BaTa5Ge2Au (#189), (20-21) slab by ML-DFT (r2SCAN) → surface energy 1.3 J/m2
K3LiMo2O8 (#161) by ML-DFT (r2SCAN) → bulk modulus 30 GPa
a-Si12.9Y11.5Ta10.5O56.6N8.5 by ML-r2SCAN+rVV10 (remark: a learned potential made the glass) → Young's modulus 100 GPa
Mg2Ni2AgSn4Ir2 (#8) by ML-DFT (r2SCAN) → estimated band gap 0.0 eV
MnNi2Al3 (#65) by ML-DFT (r2SCAN) → estimated band gap 0.0 eV
YMn2SiAs (Cmcm) by ML-DFT (r2SCAN) → bulk modulus 86 GPa
Sc3Be3In5Se5S12 (#5) by ML-hybrid DFT (HSE06) → estimated band gap 1.6 eV
Ni(111) on TiO2-ended BaTiO3(001) (cubic perovskite structure) by ML-r2SCAN+rVV10 with HSE06 band edges → electron barrier 0.1 eV